Ba3LaAlGeO8 [Pc] by ML-r2SCAN and HSE06 → static dielectric constant 18.8
C14H7NaO8 [P42/mmc, No. 131] by ML-DFT (r2SCAN) → static dielectric constant 4.38